ML-r²SCAN predicts that amorphous Sb79Al21 oxide (remark: a learned potential made the glass) has an energy of formation per atom of -2.02 eV/atom.